1. Al11TlAs12 (P3m1): ML-r2SCAN cohesive energy per atom 3.69 eV per atom
2. Cs3Pb2PaS6 (C2/m): ML-r2SCAN+rVV10 cohesive energy per atom 4.25 eV per atom
3. TaLa4Mg15 (C2/m): ML-r2SCAN cohesive energy per atom 2.48 eV per atom
4. UCaB2O7 (Pbcm): ML-r2SCAN cohesive energy per atom 6.69 eV per atom
5. CoP (Pnma): ML-r2SCAN+rVV10 cohesive energy per atom 4.82 eV per atom
6. ZnIn2Pd4 (P-1): ML-r2SCAN cohesive energy per atom 3.76 eV per atom
7. Sr4InS5 (I4): ML-r2SCAN+rVV10 cohesive energy per atom 4.62 eV per atom
8. RhPtSr2O6 (C2/m): ML-r2SCAN cohesive energy per atom 4.99 eV per atom
9. AgCN5H2 (P2_1/c): ML-r2SCAN+rVV10 cohesive energy per atom 4.23 eV per atom
10. Rh3Na9Ra2NClF18 (P-1): ML-r2SCAN+rVV10 cohesive energy per atom 4.19 eV per atom
11. barium digermanate (P-6m2): ML-r2SCAN cohesive energy per atom 5.16 eV per atom
12. Ba4GeTe2 (Pbam): ML-r2SCAN+rVV10 cohesive energy per atom 4.02 eV per atom
13. GaNaK2F6 (Fm-3m): ML-r2SCAN cohesive energy per atom 4.17 eV per atom
14. K2Zn21S22 (P1): ML-r2SCAN+rVV10 cohesive energy per atom 3.27 eV per atom
15. RuNiY (Imma): ML-r2SCAN cohesive energy per atom 5.38 eV per atom
16. V2S (Pbcm): ML-r2SCAN cohesive energy per atom 4.90 eV per atom